Neural-network predictions for known or invented materials:

Q: What does ML-r2SCAN+rVV10 with HSE06 band edges give for Amm2 SrNb6O16(010) on P-4m2 CdZnTe2(112) [zincblende (110)]?
A: The valence offset (film less substrate) is -2.61 eV.

Q: What does ML-r2SCAN, quasi-harmonic to first order give for trigonal Mg7P5Sr6 [P-3m1]?
A: The mean linear thermal expansion at 300 K by r2SCAN is 15.7 10⁻⁶/K.

Q: What does ML-r2SCAN+rVV10 give for amorphous zirconium barium titanium oxide (Ba/(Zr+Ba+Ti) = 0.22, Ti/(Zr+Ba+Ti) = 0.06) (remark: a learned potential made the glass)?
A: The density is 5.28 g/cm³.

Task: estimate the ML-r2SCAN result for monoclinic Ag7Cs3K3Pd7 [Cm].
Answer: plasma frequency 2.60 eV

Task: estimate the ML-r2SCAN+rVV10 result for amorphous In16Hf6S78 (remark: a learned potential made the glass).
Answer: Young's modulus 24.5 GPa

Q: What does ML-HSE06 give for monoclinic Ni2Pd3PtRhSn3 [C2/m]?
A: The predicted band gap is 0.00 eV.

Task: estimate the ML-r2SCAN result for CaInSc2Te4 [P2/m].
Answer: plasma frequency 2.29 eV

Q: What does ML-r2SCAN+rVV10 give for the (001) surface of LaGe3 [Cmcm]?
A: The work function is 3.69 eV.

Task: estimate the ML-r2SCAN result for the (010) face of orthorhombic IrNi2Ta [Cmcm].
Answer: work function 5.00 eV

Q: What does an ML model of the study of a defect (r2SCAN, against HSE06's band edges) give for the point defect Fe_Si in tetragonal HfO8Si2Zr [I-4m2] (remark: further charges may be stable)?
A: The defect's formation energy in mid-gap, under the growth that favours it is 0.55 eV.

Q: What does ML-HSE06+SOC give for the InxAl1−xAs (x = 0.0625)/In0.625Al0.375As0.9375P0.0625 heterojunction, strained to InP (110) (remark: this method failed a lab check)?
A: The hole barrier from the first layer into the second is -0.18 eV.

Task: estimate the ML-r2SCAN+rVV10 result for bilayer NbIrTe4 (remark: this method failed a lab check).
Answer: work of separation 0.364 J/m²

Task: estimate the ML-r2SCAN+rVV10 result for amorphous Zn40Al24Ba19Zr17 oxide (remark: a learned potential made the glass).
Answer: formation energy -2.73 eV/atom

Task: estimate the ML-r2SCAN result for tetragonal GeLaMo [P4/nmm].
Answer: shear modulus 37.8 GPa

Task: estimate the ML-r2SCAN with HSE06's shift result for a-GaSrZrON (31.8 at.% Ga, 4.5 at.% Sr, 4.5 at.% Zr, 55.7 at.% O and 3.6 at.% N) (remark: a learned potential made the glass; this method failed a lab check).
Answer: predicted Tauc gap 3.74 eV

Q: What does ML-HSE06 give for the point defect Si_N in orthorhombic beryllium silicon nitride [Pna2_1] (remark: further charges may be stable)?
A: The transition level above valence band (+1/0) is 2.72 eV.

Q: What does ML-r2SCAN give for monoclinic Rh2Sc3Zn2 [C2/m]?
A: The energy of formation is -0.69 eV per atom.

Task: estimate the ML-r2SCAN result for trigonal As2S6Sn3 [P-3].
Answer: static permittivity 48.9

Task: estimate the ML-r2SCAN+rVV10 result for orthorhombic CdGeK2S2Se2 [Fmm2] (remark: without LO-TO splitting).
Answer: top optical phonon 366 cm⁻¹

Q: What does ML-r2SCAN give for cubic InRh5S8 [F-43m] (remark: without LO-TO splitting)?
A: The top optical phonon is 387 cm⁻¹.

Q: What does ML-r2SCAN give for the (100) face of monoclinic BeCuSiZn [C2/c]?
A: The work function is 4.53 eV.

Q: What does ML-r2SCAN+rVV10 give for orthorhombic Al2BiSb [Pmc2_1]?
A: The mean lattice thermal conductivity with one isotope of each element at 300 K by the Boltzmann equation in r2SCAN is 16.6 W/(m K).

Q: What does an ML model of the study of a defect (r2SCAN, against HSE06's band edges) give for the point defect B_Ge in monoclinic GeLi8Mn3O9 [Cm] (remark: further charges may be stable)?
A: The defect's formation energy in mid-gap, under the growth that favours it is 0.66 eV.

Task: estimate the ML-r2SCAN+rVV10 result for P21/c Pb2O3(100) on Fddd TiSi2(111) (remark: this method failed a lab check).
Answer: work of separation 2.03 J/m²